Estimated by a model fitted to DFT

formula & theory & remark & work of separation [J/m²] \\
\hline
cubic Mo$_{3}$Ga(111)/cubic TmAu(100) & ML-estimated r2SCAN+rVV10 & - & 3.51 \\
hcp osmium(0001)/trigonal CaMg$_{2}$Bi$_{2}$(0001) & ML-estimated r2SCAN+rVV10 & this method failed a lab check: work of separation & 2.05 \\